At the ML-PBEsol level, Ti5Ge4 [Pnma] shows an electron-phonon resistivity at 300 K of 106 uOhm cm.